Calculated results with some random noise added

- monoclinic HfO2 in P21/c, C in place of one O atom next to Mg replacing a Hf atom: approximate HSE06 0/-2 ionization level above the VBM 3.53 eV
- HfSiO4 in I41/amd, Si substituting for Hf and Si on the Hf sublattice side by side: approximate HSE06 pair binding energy at total charge -2 3.18 eV
- β-Ga2O3 in C2/m, Ti on Ga's site next to Zr on Ga's site: approximate HSE06 binding energy (positive if they attract) (between neutral defects) 0.38 eV
- hexagonal La2O3 in P-3m1, hafnium on the lanthanum site next to a silicon atom occupying a lanthanum site: approximate HSE06 (remark: the host may rearrange around Hf_La–Si_La(+4)) +4/+2 thermodynamic level below the CBM 4.58 eV
- wurtzite AlN, O occupying one N site as a nearest neighbour of Hf at a site normally held by Al: approximate HSE06 complex binding energy for total charge -1 1.73 eV
- c-Si, Zn-on-Si substitution and the Se_Si substitutional defect side by side: approximate HSE06 binding energy (positive if they attract) (between neutral defects) 3.26 eV
- wurtzite BeO, F on the O sublattice adjacent to B substituting for Be: approximate HSE06 (remark: B_Be–F_O(-3) can rearrange into a lower defect; B_Be–F_O(-4) can rearrange into a lower defect; B_Be–F_O(-4) may not be converged; B_Be–F_O can rearrange into a lower defect) transition level above valence band (-3/-4) 8.71 eV
- wurtzite ZnO in P63mc, complex of N on the O sublattice and N substituting for O at nearest-neighbour separation: approximate HSE06 (remark: the host may rearrange around N_O–N_O(+3)) transition level above valence band (+3/+2) 0.58 eV
- 4H-SiC in P63mc, complex of a single Sc atom replacing Si and the Mg_Si substitutional defect at nearest-neighbour separation: approximate HSE06 association energy for Mg_Si(-2) + Sc_Si(-1) → Mg_Si–Sc_Si(-3) -0.76 eV
- θ-Al2O3, interstitial vanadium diffusion, q=+2, unpaired electrons: 3: approximate HSE (remark: r2SCAN's barrier changed by +0.36 eV from the smaller supercell to the larger, so it may not be converged in the cell's size; By the program's test, r2SCAN's top is a crossing of two electronic states, and not a smooth saddle) migration barrier (along [0 1 0]) 0.82 eV
- cubic In2O3, Hf at a site normally held by In next to the N-on-O substitution: approximate HSE06 binding energy (positive if they attract) (Fermi level at the conduction band's bottom) -0.15 eV
- bulk 2H-MoS2, diffusing Ni interstitials, q = 0: approximate r2SCAN migration enthalpy (within the (0 0 1) plane) 0.94 eV
- α-quartz SiO2, Sn on Si's site next to interstitial H: approximate HSE06 ε(0/-1) − E_V 4.3 eV
- CaF2 in Fm-3m, Si interstitial in the 0 charge state, fluorite-type: approximate r2SCAN kinetic barrier to long-range diffusion (in all three dimensions) 0.07 eV
- 2H-WSe2 in P63/mmc, O on Se's site next to a vacancy of W: approximate HSE06 -1/-2 transition level relative to the CBM (downward) 0.28 eV
- germanium, one Sn atom in place of a host Ge atom as a nearest neighbour of H at an interstitial site: approximate HSE06 binding energy for Sn_Ge(0) + H_i(+1) → Sn_Ge–H_i(+1) -0.04 eV
- rock-salt MgO, Ti at a Mg site: approximate HSE06 +2/+1 transition level relative to the CBM (downward) 3.27 eV
- wurtzite GaN in P63mc, As on N's site next to a vacancy of N: approximate HSE06 complex binding energy with E_F at the valence band's top 0.35 eV
- zinc-blende GaSb, Ga vacancy beside a Te_Sb substitution: approximate HSE06 -1/-2 level relative to the VBM -0.04 eV
- β-Si3N4, one Mg atom in place of a host Si atom adjacent to the P-on-Si substitution: approximate HSE06 thermodynamic +1/0 level above the valence band 0.33 eV
- crystalline InGaZnO4, with Ga and Zn ordered in rows, nearest-neighbor pair of a Zn vacancy and substitutional Al on the Zn sublattice: approximate HSE06 (remark: the host may rearrange around Al_Zn–v_Zn(+2); a lower state of Al_Zn–v_Zn(+2) may be missing; the host may rearrange around v_Zn(+1); a lower state of v_Zn(+1) may be missing) binding energy (positive if they attract) (Al_Zn(+1) + v_Zn(+1) → Al_Zn–v_Zn(+2)) 0.28 eV
- Y3Al5O12 in Ia-3d, Mo migration by the interstitial mechanism, garnet, charge +3, unpaired electrons: 3: approximate HSE06 migration energy (in all three dimensions) 1.8 eV
- ZrSiO4 in I41/amd, single La atom replacing Zr as a nearest neighbour of Al on the Si sublattice: approximate HSE06 complex binding energy, Al_Si(-1) + La_Zr(-1) → Al_Si–La_Zr(-2) -0.65 eV
- InGaAs2, Cr(i) with charge +1, ordered zinc-blende, unpaired electrons: 5: approximate HSE06 migration energy (within the (0 0 1) plane) 0.56 eV
- HfZrO4 in Pc, W on the Hf sublattice with the La_Zr substitutional defect as its nearest neighbour, an ordered alloy: approximate HSE06 +2/+1 level, VBM-referenced 1.24 eV
- zinc-blende ZnS in F-43m, 1NN complex of interstitial H with substitutional Al on the Zn site: approximate HSE06 pair binding energy for a Fermi level at mid-gap 0.19 eV
- TaC in Fm-3m, Cu hopping via vacancies, rock-salt, on Ta's site, paired with a vacancy of Ta: approximate r2SCAN kinetic barrier to long-range diffusion (in all three dimensions) 3.99 eV
- rhombohedral LaAlO3, H interstitial next to an extra, interstitial H atom: approximate HSE06 binding energy (positive if they attract) (H_i(+1) + H_i(+1) → H_i–H_i(+2)) -0.14 eV
- ZnSe in F-43m, Cl_Se bound to a nearest-neighbour Se vacancy with charge +1, zinc-blende: approximate HSE06 activation energy for migration (in all three dimensions) 2.56 eV
- monoclinic ZrO2, Ta in place of one Zr atom next to an extra, interstitial O atom: approximate HSE06 (remark: Ta_Zr–O_i(+1) is lower with its parts further apart) energy of the +1/-1 transition above the valence band top 2.5 eV
- Pt in Fm-3m, Pt-site Zn with an adjacent Pt vacancy, fcc: approximate r2SCAN migration energy (in all three dimensions) 2.03 eV
- GeO2, 0 state of C in interstitial configuration, α-quartz: approximate r2SCAN rate-limiting migration barrier (along [0 0 1]) 3.38 eV